Neural-network predictions for real and hypothetical materials (not first-principles results)

Cd(0001) bonded to ZnGa2O4(001) was studied in ML-r2SCAN+rVV10 with HSE06 band edges, where its n-type SBH equals 0.7 eV. Hf(0001) bonded to rutile-type TiO2(101) was studied in ML-r2SCAN+rVV10 with HSE06 band edges, where its n-type SBH equals 0.3 eV. Within ML-r2SCAN+rVV10 with HSE06 band edges, Mg(0001) on GaPO4(01−12) (berlinite structure) is found to have an n-type SBH of 1.8 eV. Within ML-r2SCAN+rVV10 with HSE06 band edges, Al(001) bonded to Zr-terminated SrZrO3(101) is found to have an n-type SBH of 1.3 eV. Sb(0001) bonded to SnO2-terminated BaSnO3(001) was studied in ML-r2SCAN+rVV10 with HSE06 band edges, where its n-type SBH equals 0.1 eV. Fe(110) on KTaO3(110) (cubic perovskite structure) was studied in ML-r2SCAN+rVV10 with HSE06 band edges, where its n-type SBH equals -0.3 eV. In(101) bonded to diamond-type C(110) was studied in ML-r2SCAN+rVV10 with HSE06 band edges, where its n-type SBH equals 4.1 eV. Cu(001) bonded to BeO(10−10) was studied in ML-r2SCAN+rVV10 with HSE06 band edges, where its n-type SBH equals 5.2 eV. Within ML-r2SCAN+rVV10 with HSE06 band edges, Sn(100) on WO3(010) (monoclinic tungsten trioxide structure) is found to have an n-type SBH of 0.0 eV. Within ML-r2SCAN+rVV10 with HSE06 band edges, Pt(001) bonded to KTaO3(110) is found to have an n-type SBH of 0.3 eV. Tl(0001) on AlF3(11−20) (rhombohedral trifluoride structure) was studied in ML-r2SCAN+rVV10 with HSE06 band edges, where its n-type SBH equals 1.0 eV. TiN(001) bonded to tetragonal zirconia-type ZrO2(101) was studied in ML-r2SCAN+rVV10 with HSE06 band edges, where its n-type SBH equals 1.1 eV. Mo(110) bonded to ZrO2-terminated BaZrO3(001) was studied in ML-r2SCAN+rVV10 with HSE06 band edges, where its n-type SBH equals 1.1 eV. Cr(110) bonded to SnO2(110) was studied in ML-r2SCAN+rVV10 with HSE06 band edges, where its n-type SBH equals -0.4 eV. CuAu(101) bonded to La2SiO5(−101) was studied in ML-r2SCAN+rVV10 with HSE06 band edges, where its n-type SBH equals 3.2 eV. Within ML-r2SCAN+rVV10 with HSE06 band edges, Zr(0001) bonded to Ti-terminated CaTiO3(010) is found to have an n-type SBH of 0.2 eV.